Surrogate-model predictions for real and hypothetical materials:

Compound & Space group & Case & Method & Surface energy per unit area [J/m2] \\
\hline
BaAlGaTe2S2 & #70 & (131) surface & ML-r²SCAN+rVV10 & 0.43 \\
La3Rh4Sb4 & Immm & (001) surface & ML-r2SCAN & 0.99 \\